Surrogate-model predictions

compound & system & theory & remark & result \\
\hline
ZB InP & Al$_{\mathrm{In}}$-Ga$_{\mathrm{P}}$ pair & ML-estimated HSE06 & - & binding energy (positive if they attract) (Al_In(0) + Ga_P(0) → Al_In–Ga_P(0)) 0.22 eV \\
hexagonal La$_2$O$_3$ & C$_{\mathrm{O}}$-I$_{\mathrm{O}}$ pair & estimated HSE06 & shallow levels aren't counted & transition level below conduction band (+7/+5) 2.93 eV \\